Estimated by a model fitted to DFT

monoclinic HfO2 [P21/c], substitutional Se on the O site immediately neighbouring substitutional W on the Hf site; estimated HSE06 (remark: shallow levels aren't counted); thermodynamic +4/+2 level above the valence band: 1.24 eV